All values below are estimates from a machine-learned model of what the named method would give, not calculations or measurements. Some random noise has been added.

The segregation energy (negative when the best interface site is more stable than a site inside the semiconductor) that ML-predicted r2SCAN assigns to As at a site normally held by Si placed at the W5Si3-on-Si(111) interface (remark: an idealized interface) is -0.46 eV.
With the ML-predicted r2SCAN functional, the relaxed separation work (lower of the values for leaving the impurity on the film or on the substrate) for TiN(001) on PtSi(011) (MnP structure) with Mn at a coverage of 1/4 ML between them (remark: not checked against measurements) works out to 2.0 J/m².
This section concerns an extra W atom between lattice sites next to Li at an interstitial site in SiGe, ordered as zinc blende (the real alloy is random) (remark: all defects neutral), whose defect-pair binding energy in ML-predicted HSE06 is 0.69 eV.
For the relaxed separation work (lower of the values for leaving the impurity on the film or on the substrate) of the Os(0001)/corundum-type Al2O3(0001) stack with S at a dose of 5.1e14 cm^-2 between the layers (remark: this method failed a lab check: a work of adhesion's change between two substrates), ML-predicted r2SCAN+rVV10 yields 0.8 J/m².
The short answer is that the ML-predicted HSE06 capture energy (drop in energy on adding one neutral interstitial to the neutral cluster) for Ge (Fd-3m) containing a single W interstitial attached to a single Sn4V defect is about 2.1 eV.
The relaxed separation work that ML-predicted r2SCAN assigns to Re(0001) bonded to YVO4(100) (zircon structure) with C impurities at 5.6e14 cm⁻² in between (remark: not checked against measurements) is 0.8 J/m².
The table lists the ML-predicted r2SCAN energy of segregation (dopant at the optimal interface site minus dopant in the semiconductor) for an interface between NbPd3 and Ge(001) containing a single Zr interstitial (remark: an idealized interface) as about -2.1 eV.
Result for germanium containing an interstitial Hf atom attached to the dopant-decorated vacancy C4V, ML-predicted HSE06 level, interstitial trapping energy (energy before capture minus energy after, neutral charge states throughout): 6.52 eV.
The predicted relaxed interfacial work of separation for Al(001) on molybdenum disilicide-type MoSi2(001) with N at a coverage of 0.33 ML trapped beneath the film (remark: this method has passed no lab check, and failed one on pairs that react), using ML-predicted r2SCAN+rVV10, is 2.39 J/m2.
Question: For a vacancy decorated with four B on adjacent substitutional sites in Ge (Fd-3m) after capturing one Ag atom in an interstitial position, what is the capture energy (drop in energy on adding one neutral interstitial to the neutral cluster) in ML-predicted HSE06? Answer: 3.46 eV.
